Within ML-r²SCAN, rhombohedral Ca6Th2HgAu intermetallic in R32, rhombohedral is found to have a sunlight absorbed by an opaque piece of 38 %.

orthorhombic HfVMn2 intermetallic in Pmma, orthorhombic was studied in ML-r²SCAN, where its sunlight absorbed by an opaque piece equals 44 %.

tetragonal TiCoBe9Si2 (titanium cobalt beryllium silicide) in I4/mcm, tetragonal was studied in ML-r²SCAN, where its sunlight absorbed by an opaque piece equals 45 %.

tetragonal Mn2Au6Zn intermetallic in P42/mnm, tetragonal was studied in ML-r²SCAN, where its sunlight absorbed by an opaque piece equals 30 %.

Within ML-r²SCAN, Y4In7Sn6 in Im-3m is found to have a sunlight absorbed by an opaque piece of 27 %.

Within ML-r²SCAN, hexagonal Y2Sc4Ge2Rh in P63/mmc, hexagonal is found to have a sunlight absorbed by an opaque piece of 49 %.

monoclinic Ba3Zr8Co17Bi2Sb6 in C2, monoclinic was studied in ML-r²SCAN, where its sunlight absorbed by an opaque piece equals 50 %.

tetragonal ScZr2Rh9 intermetallic in P4/mmm, tetragonal was studied in ML-r²SCAN, where its sunlight absorbed by an opaque piece equals 34 %.

Within ML-r²SCAN, PdNi2 in I4/mmm is found to have a sunlight absorbed by an opaque piece of 25 %.

orthorhombic Y4AuGa3 intermetallic in Pmm2, orthorhombic was studied in ML-r²SCAN, where its sunlight absorbed by an opaque piece equals 46 %.

Within ML-r²SCAN, cubic Ta3NiAl2N (tantalum nickel aluminum nitride) in Fd-3m, cubic is found to have a sunlight absorbed by an opaque piece of 45 %.

monoclinic PrSiNi2Ge5Rh2 in Pm, monoclinic was studied in ML-r²SCAN, where its sunlight absorbed by an opaque piece equals 46 %.

tetragonal Ba2Ag4Sb3As in P-4m2, tetragonal was studied in ML-r²SCAN+rVV10, where its sunlight absorbed by an opaque piece equals 50 %.

trigonal Ba6Ca14Zn8Ir3Au9 in P3m1, trigonal was studied in ML-r²SCAN, where its sunlight absorbed by an opaque piece equals 39 %.

cubic BeSn intermetallic in I-43m, cubic was studied in ML-r²SCAN, where its sunlight absorbed by an opaque piece equals 34 %.

monoclinic Al2Zn2AgAu4 intermetallic in C2/c, monoclinic was studied in ML-r²SCAN, where its sunlight absorbed by an opaque piece equals 23 %.

Within ML-r²SCAN, BaCaZn2Si2 in P-3m1 is found to have a sunlight absorbed by an opaque piece of 55 %.

Within ML-r²SCAN+rVV10, Pd2Te3Ni in C2/m is found to have a sunlight absorbed by an opaque piece of 35 %.

Within ML-r²SCAN, monoclinic CaNiGa11 intermetallic in C2/m, monoclinic is found to have a sunlight absorbed by an opaque piece of 21 %.

Within ML-r²SCAN, tetragonal Ta6Nb3B12Os2W in P4mm, tetragonal is found to have a sunlight absorbed by an opaque piece of 38 %.

Pd2AuSb in Fm-3m was studied in ML-r²SCAN, where its sunlight absorbed by an opaque piece equals 38 %.

Within ML-r²SCAN, orthorhombic LaCuIr3 intermetallic in Cmmm, orthorhombic is found to have a sunlight absorbed by an opaque piece of 35 %.

Within ML-r²SCAN, orthorhombic BaRh6Sn3In intermetallic in Cmcm, orthorhombic is found to have a sunlight absorbed by an opaque piece of 42 %.

tetragonal La3ZrZn4 intermetallic in P4/mmm, tetragonal was studied in ML-r²SCAN, where its sunlight absorbed by an opaque piece equals 39 %.

Within ML-r²SCAN, orthorhombic CaNi2In intermetallic in Pmmn, orthorhombic is found to have a sunlight absorbed by an opaque piece of 40 %.

Within ML-r²SCAN, tetragonal Ni3Cu2Mg intermetallic in P4/mmm, tetragonal is found to have a sunlight absorbed by an opaque piece of 35 %.

Sc6Sb3SSe2 in C2/m was studied in ML-r²SCAN, where its sunlight absorbed by an opaque piece equals 58 %.

tetragonal Li4LaGe2 (lithium lanthanum germanide) in P42/mnm, tetragonal was studied in ML-r²SCAN, where its sunlight absorbed by an opaque piece equals 55 %.

orthorhombic La3MgO (lanthanum magnesium oxide) in Pmmm, orthorhombic was studied in ML-r²SCAN+rVV10, where its sunlight absorbed by an opaque piece equals 36 %.

TiNbVAl in F-43m was studied in ML-r²SCAN, where its sunlight absorbed by an opaque piece equals 44 %.

Within ML-r²SCAN+rVV10, tetragonal Ba2IrZnN (barium iridium zinc nitride) in P4/mmm, tetragonal is found to have a sunlight absorbed by an opaque piece of 44 %.

trigonal Pu2HfTl4InTe10 in P-3m1, trigonal was studied in ML-r²SCAN+rVV10, where its sunlight absorbed by an opaque piece equals 66 %.